A fitted model's guesses for real and hypothetical materials (not first-principles results)

According to ML-r2SCAN+U, Mo8WZr7O32 (I-42m) has an estimated VBM–CBM gap of 1.6 eV. According to ML-r2SCAN+rVV10, amorphous Al0.62Hf0.23Si0.15O1.69 (remark: a learned potential made the glass) has an energy of formation from the elements of -3.3 eV/atom. According to ML-r²SCAN, a neutral Te vacancy defect (Vac(Te)) in HfBiCu2Te2S2 (C2) (Te-rich chemical potentials) has a defect formation energy of 1.8 eV. At the ML-r2SCAN+rVV10 level, a (10-12)-oriented surface of NbMoB4 (P6/mmm) shows a work function Φ of 4.6 eV. According to ML-r2SCAN with HSE06 band edges, VPd2 on an InAlP2(110) substrate (remark: this method failed a lab check) has an electron Schottky barrier of 1.1 eV. At the ML-r²SCAN level, a (11-20)-oriented surface of GaPt3Nb2 (P63/mmc) shows a surface energy of 2.1 J m⁻². At the ML-r2SCAN+rVV10 with HSE06 band edges level, lithium niobate-type LiTaO3(10−10) with an Ag(111) overlayer shows an electron Schottky barrier of 1.5 eV. At the ML-r²SCAN level, one cadmium and one silver atom with their lattice sites swapped in stannite SnCdAg2S4 (charge: 0) shows an E_f (close antisite pair) of 0.2 eV. At the ML-r²SCAN level, a neutral N vacancy defect (Vac(N)) in Zr2LiN3 (I4/mmm) (N-rich chemical potentials) shows a defect formation energy of 2.9 eV. According to ML-r²SCAN, Mn9Tb3Si6Ge2 (P312) has a formation enthalpy of -0.5 eV/atom. According to ML-r²SCAN, SnPd6Os (P4/mmm) has a G-modulus of 66 GPa. At the ML-r2SCAN+rVV10 with HSE06 band edges level, a film of I-42d AgInSe2(101) on Pn-3m Cu2O(110) shows a valence band lineup (AgInSe2 measured from Cu2O) of -0.1 eV. At the ML-r²SCAN level, a (1 0 0)-oriented surface of RuOS (P213) shows an IP of 5.1 eV. At the ML-r²SCAN level, Ru3Y2Si5 (Ibam) shows a G-modulus of 90 GPa. At the ML-r²SCAN level, the (110) surface of Ac3Cu3N4 (I-43d) shows a surface energy of 0.9 J m⁻². According to ML-r2SCAN+rVV10 with HSE06 band edges, Si on As's site in SbAsO3 (P21/c) (in the growth that favours it most) (remark: further charges may be stable) has a defect formation energy E^f for a mid-gap Fermi level of 2.9 eV.